Estimates for ideal, clean interfaces

hexagonal C(0001) on top of tetragonal Nb₄O₅(201) by estimated r²SCAN+rVV10 => work of separation 0.37 J/m²
Pt₃Sn(111)/KMgF₃(110) stack by estimated r²SCAN+rVV10 (remark: this method failed a lab check: a work of adhesion's change between two substrates) => work of separation 0.46 J/m²
cubic SrO(100) on top of tetragonal Cu₂S(102) by estimated r²SCAN+rVV10 => work of separation 0.96 J/m²
Fd-3m NdPt2(110) on Pm-3m ZrRu(100) by estimated r²SCAN+rVV10 => work of separation 4.07 J/m²
Cmcm NbB(010) on P43212 ZnP2(001) by estimated r²SCAN+rVV10 (remark: this method failed a lab check: work of separation) => work of separation 2.53 J/m²
antifluorite Li₂O(111) on top of tetragonal Ba₂ZnN₂(001) by estimated r²SCAN+rVV10 => work of separation 0.73 J/m²
P4/mbm Mo3B2(100) on P63/mmc Ti3Al(10-10) by estimated r²SCAN+rVV10 => work of separation 4.85 J/m²
La(001)/LiCl(001) stack by estimated r²SCAN+rVV10 (remark: this method failed a lab check: a work of adhesion's change between two substrates) => work of separation 0.34 J/m²
rhombohedral Ti₂O₃(0001) on top of rhombohedral Ga₂O₃(0001) by estimated r²SCAN+rVV10 (remark: this method failed a lab check: work of separation) => work of separation 3.42 J/m²
L12 VIr₃(110) on top of orthorhombic YF₃(010) by estimated r²SCAN+rVV10 (remark: this method failed a lab check: work of separation) => work of separation 0.73 J/m²
Os(0001) on NbO(110) (niobium monoxide structure) by estimated r²SCAN+rVV10 (remark: this method has passed no lab check, and failed one on pairs that react) => work of separation 4.03 J/m²
cubic CoSi(110) on top of orthorhombic SnS(100) by estimated r²SCAN+rVV10 (remark: this method failed a lab check: work of separation) => work of separation 0.77 J/m²
P63/mmc Tc(0001) on P63mc ZnS(0001)B by estimated r²SCAN+rVV10 (remark: this method failed a lab check: work of separation) => work of separation 2.36 J/m²
cubic LuS(100) on top of hexagonal TaB₂(101̄1) by estimated r²SCAN+rVV10 => work of separation 1.85 J/m²
tetragonal Ga₂AsP(112) [zincblende (110)] on top of perovskite PrScO₃(100) by estimated r²SCAN+rVV10 => work of separation 1.44 J/m²
rhombohedral NiBr₂(0001) on top of 6H SiC(0001)A by estimated r²SCAN+rVV10 => work of separation 0.55 J/m²
P21/c Co2Al9(001) on R-3m NaRhO2(10-14) by estimated r²SCAN+rVV10 (remark: this method failed a lab check: work of separation) => work of separation 3.25 J/m²
P63/mmc Ti(0001) on Fd-3m PrMg2(110) by estimated r²SCAN+rVV10 => work of separation 2.69 J/m²
fcc Al(110) on top of monoclinic TaAs₂(101̄) by estimated r²SCAN+rVV10 => work of separation 1.46 J/m²
cubic Fe(111) on top of cubic LaRh₂(111) by estimated r²SCAN+rVV10 => work of separation 2.77 J/m²
Fm-3m LaH2(111) on I4/mmm Y2BiO2(101) by estimated r²SCAN+rVV10 => work of separation 1.66 J/m²
B2 YAg(110) on top of tetragonal Nb₃Si(100) by estimated r²SCAN+rVV10 => work of separation 2.76 J/m²
orthorhombic TiSi(001) on top of bcc Nb(110) by estimated r²SCAN+rVV10 => work of separation 3.62 J/m²
hexagonal LaZn₅(0001) on top of orthorhombic Cu₃Sn(100) by estimated r²SCAN+rVV10 => work of separation 2.6 J/m²